Rough figures, taken from calculations and perturbed at random

## o-HfO2 [Pca2_1], La replacing Hf paired with Y replacing Hf (LaHf–YHf)
approximate HSE06 hybrid DFT results
binding energy E_b (energy released on pairing) for Fermi energy at the conduction band edge: 0.04 eV